ML estimates for possibly hypothetical materials

ML-r²SCAN+rVV10 run on amorphous As7Se62Te31 (remark: a learned potential made the glass) finished: Young's modulus E = 15.1 GPa
ML-r2SCAN meta-GGA run on TbDy3Co4B12Rh4 (#55), (210) surface finished: surface energy per unit area = 2.17 J/m2
ML-r²SCAN+D3 run on GaTe glass (atomic ratio Ga:Te = 23:77) (remark: a learned potential made the glass) finished: predicted bandgap energy with band tails omitted = 0.97 eV
ML-r²SCAN+rVV10 run on SrAu2F12 (#115) finished: electron effective mass = 1.82 m₀
ML-r2SCAN meta-GGA run on Sn (I41/amd), dilute Sb solute finished: solution enthalpy referenced to the pure solute element = 0.15 eV
ML-r2SCAN meta-GGA run on Au8Ni21 (#2) finished: Drude plasma frequency = 4.61 eV
ML-HSE06 + SOC run on Zn0.6875Cd0.3125Se/Zn0.0625Mg0.9375Se on InAs(001) (remark: this method failed a lab check) finished: VBO (Zn0.6875Cd0.3125Se relative to Zn0.0625Mg0.9375Se) = 0.85 eV
ML-r2SCAN meta-GGA run on La2CdPdO6 (#14) finished: electron effective mass = 1.76 m₀
ML-r2SCAN meta-GGA run on Y2Se5 (#87), (231) surface finished: ionization potential (IP) = 5.29 eV
ML-r2SCAN meta-GGA run on SrMg(CO3)2 (#166), (10-14) surface finished: surface energy per unit area = 0.50 J/m2
ML-r2SCAN meta-GGA run on CaSn2 (#63), V_Ca^{0}, calcium chemical potential at its upper limit finished: formation energy E_f = 2.46 eV
ML-r2SCAN meta-GGA run on Li2TcI4Cl2 (#139), (101) surface finished: energy of adsorption of H2O (r²SCAN meta-GGA) = -0.56 eV
ML-r²SCAN+rVV10 run on Al–Zn–O–N glass (29.3 at.% Al, 14.5 at.% Zn, 51.7 at.% O and 4.5 at.% N) (remark: a learned potential made the glass) finished: Young's modulus E = 134 GPa
ML-r2SCAN meta-GGA run on amorphous Mg73Si23Y2Sr2 oxide (remark: a learned potential made the glass) finished: formation energy = -2.92 eV per atom
ML-r²SCAN+rVV10 run on Os(0001) on a Nb2C(01−12) substrate (remark: this method failed a lab check) finished: work of interfacial separation per unit area = 4.27 J/m2
ML-HSE06 hybrid DFT run on C6H4BS2Cl (#15) finished: predicted VBM–CBM gap = 3.51 eV
ML-r²SCAN+D4 run on Pb2HfI6 (P21/c), (101) surface finished: surface energy per unit area = 0.14 J/m2
ML-r²SCAN+rVV10 run on SnAsTe glass (atomic ratio Sn:As:Te = 2:61:37) (remark: a learned potential made the glass) finished: dens. = 5.27 g/cm^3
ML-r²SCAN+rVV10 run on B12H8Cl2N2Pb (#8) finished: electron effective mass = 2.00 m₀
ML-r2SCAN meta-GGA run on Co in Pt at 600 K finished: Gibbs free energy of grain boundary segregation = 0.05 eV
ML-r2SCAN meta-GGA run on YTi2Pt4 (#139) finished: bulk elastic modulus = 178 GPa
ML-r²SCAN with HSE06 band edges run on Y2ZnS4 (#62), Ni_Zn (remark: further charges may be stable) finished: (-1/0) acceptor level above the valence band = 2.11 eV
ML-r2SCAN meta-GGA run on Zn2O(SO4) (#12) (remark: without LO-TO splitting) finished: highest-frequency Γ mode without LO–TO splitting = 1200 1/cm
ML-HSE06 + SOC run on Cd0.125Mg0.875S/In0.625Al0.375As0.1875P0.8125 on GaAs(001) (remark: this method failed a lab check) finished: CBO (In0.625Al0.375As0.1875P0.8125 relative to Cd0.125Mg0.875S) = -0.08 eV